Estimates, from a fitted model

Columns: ML-estimated static dielectric constant ε_s; ML-estimated tensile modulus [GPa]
Nd0.8Pr0.2Ca4Bi3O10 24, 90
AlKSe2 7.9, 26
CoGd2O6Tc 20, 170
YZn3(OH)6Br3 8, 45
V2IrO7 13, 90
AlAg(MoS4)2 10, 43
Al0.95B0.05N (P63mc) 10, 320
HfZrH4O6 17, 140